Sample: Br4C9Se9. Known ML-estimated direct gap: 2.63 eV. Sample: Cs2Te0.85Se0.15Cl6. Known ML-estimated bandgap: 2.46 electron volts.